orthorhombic Cl1 F2 Na1 Pb1 (Cmcm) by ML-r2SCAN+rVV10 -> electron effective mass 0.7 m_e
triclinic Ag2 Ge1 Mg1 S4 (P-1), substitutional Tl on the S site (TlS) by ML-DFT-HSE06 (remark: further charges may be stable) -> transition level above valence band (0/-1) 1.9 eV
trigonal Na2IrF6 (sodium hexafluoroiridate(IV)) (P-31m), (10-10) facet, from the bulk band edges by ML-DFT-r2SCAN -> ionization potential 5.5 eV
orthorhombic Ca2 Cu4 O8 Tb1 (Cmmm) by ML-DFT-r2SCAN -> plasma frequency 2.5 eV
cubic Co1 Ge53(110) (F-43m) by ML-DFT-r2SCAN -> work function 4.8 eV
amorphous Hf50Si37Al13 oxide by ML-r2SCAN with HSE06's shift (remark: a learned potential made the glass; this method failed a lab check) -> estimated Tauc gap 5.9 eV
β-Al0.5Ga1.5O3/β-Al0.5In0.25Ga1.25O3 on β-Al0.5Ga1.5O3(−201) by an ML model of a dielectric-dependent hybrid + SOC (remark: this method failed a lab check) -> electron barrier from the first layer into the second -0.1 eV
monoclinic Ca2 Mo1 O8 Te1 (P2), Mo_i migration, ion charge: 2, path: the easiest by ML-HSE06 on a learned potential's paths -> migration barrier 1.2 eV